Estimates for ideal, clean interfaces

compound & theory & work of separation [J/m²] \\
\hline
I4/mmm WSi2(110) on Pm-3m ScAl3(111) & ML-predicted r²SCAN+rVV10 & 3 \\
tetragonal SrGa$_4$ (103)/MAX-phase V$_2$GaC (10-10) & ML-predicted r²SCAN+rVV10 & 1.5 \\